Predictions of a model fitted to DFT for known or invented materials.

[ML-r2SCAN+rVV10 with HSE06 band edges] Pnma Ni2Si(001) on Fm-3m Mg2Si(111) (remark: this method failed a lab check): electron Schottky barrier = 0.10 eV